{"formula": "SnLi4GeO6", "sg": "C2, #5", "case": "v_O defect, optimal growth conditions for forming the defect", "xc": "ML-r2SCAN with HSE06 band edges", "remark": "further charges may be stable", "formation energy with the Fermi level at midgap [eV]": 1.3}